According to ML-r2SCAN, VRuB3 (vanadium ruthenium boride) (Cmcm, no. 63) has a shear modulus of 197 GPa.